Surrogate-model predictions

estimated hybrid DFT (HSE06) gives interstitial As (As_i) diffusion in rutile tin(IV) oxide (1- charge state) a migration barrier of 1.02 eV.
ML-DFT (r2SCAN) gives interstitial Cr (Cr_i) diffusion in diamond-cubic elemental silicon (1+ charge state) a migration barrier of 0.73 eV.
ML-predicted DFT (r2SCAN) predicts that vacancy-assisted diffusion of substitutional Si on O sites in polar orthorhombic hafnium(IV) oxide (neutral charge state) has a migration barrier of 2.25 eV.
ML-predicted hybrid DFT (HSE06) gives vacancy-assisted diffusion of substitutional S on F sites in fluorite-type calcium difluoride (2- charge state) a migration barrier of 3.08 eV.